Calculated results with some random noise added

approximate HSE06 gives P at a site normally held by Si adjacent to a vacancy left by a missing O atom in α-quartz SiO2 a reaction energy gain for P_Si(-1) + v_O(0) → P_Si–v_O(-1) of 1.09 eV.
approximate HSE06 predicts that a carbon atom occupying a silicon site next to a P_Si substitution in c-Si has a binding energy of the 0 complex of -0.15 eV.
approximate HSE06 predicts that Ge substituting for C adjacent to Ge on the C sublattice in diamond has a charge-neutral pair binding energy of -2.63 eV.
approximate HSE06 predicts that beryllium substituting for silicon next to scandium on the silicon site in 4H-SiC (P63mc) (remark: Be_Si–Sc_Si can rearrange into a lower defect) has a -2/-3 ionization level above the VBM of 2.57 eV.
approximate HSE06 predicts that a nearest-neighbor pair of a Cu interstitial and a Ca_Hf substitution in baddeleyite-type HfO2 has a pair binding energy at total charge 0 of 1.19 eV.
approximate HSE06 predicts that the V_O-H_i pair in monoclinic ZrO2 (P21/c) (remark: the atom fills the vacancy) has a transition level below conduction band (0/-1) of 0.58 eV.
approximate r2SCAN gives migration of interstitial gold in In2O3 (Ia-3) (bixbyite, charge +3) a diffusion barrier (in all three dimensions) of 0.92 eV.
approximate HSE06 gives the 1NN complex of Cl on the O sublattice with substitutional Be on the Ga site in monoclinic Ga2O3 an energy lowering upon pairing, Be_Ga(-1) + Cl_O(+1) → Be_Ga–Cl_O(0) of 1.37 eV.
approximate HSE06 gives F substituting for O and the Si-on-Hf substitution side by side in Hf0.5Zr0.5O2 in hafnia's polar orthorhombic form, with Hf and Zr in alternate (001) planes (remark: some electrons of F_O–Si_Hf(-3) may be the host's own; some electrons of Si_Hf(-2) may be the host's own) a binding energy (positive if they attract) (F_O(-1) + Si_Hf(-2) → F_O–Si_Hf(-3)) of 0.37 eV.
approximate r2SCAN predicts that diffusing Mn interstitials [+1] in zinc-blende BAs (unpaired electrons: 4) has a migration barrier (in all three dimensions) of 1.69 eV.
approximate HSE06 predicts that the nearest-neighbour configuration of the Hf_Al substitutional defect and substitutional Si on the Al site in w-AlN has a binding energy of the pair in charge state 0 of 1.07 eV.
approximate HSE06 predicts that As on the N site paired with a N vacancy [+1] in wurtzite GaN has a long-range migration barrier (in all three dimensions) of 4.76 eV.
approximate HSE06 predicts that the Si_B-V_N pair in bulk hexagonal BN has a +2/+1 charge-state transition energy above the VBM of 1.24 eV.